ML-DFT-r2SCAN gives amorphous Ta39Ge31Al30 oxide (remark: a learned potential made the glass) an energy of formation per atom of -2.73 eV per atom.
ML-r2SCAN on a learned potential's paths gives O migration by the vacancy mechanism in Sn2Mo2CO11 [Imma] (charge: -2, path: the easiest) a migration energy barrier of 1.01 eV.